# Values estimated by a neural network for materials that may not exist (not simulated directly)

compound  symmetry  theory  plasma frequency [eV]
LaCu2SnSi  #63  ML-DFT-r2SCAN  4.28
YCu3P2  C2/m  ML-DFT-r2SCAN  1.80